A fitted model's guesses.

Compound, Symmetry, Theory, Real part of the refractive index
Cu3Ni4O7, P1, ML-DFT-HSE06, 2.4
C8H4TiO4, P2/c, ML-DFT-HSE06, 1.9
CuZrO3, P-1, ML-DFT-HSE06, 2.2
HfZrRh2Ge2, P2_13, ML-DFT-r2SCAN, 4.3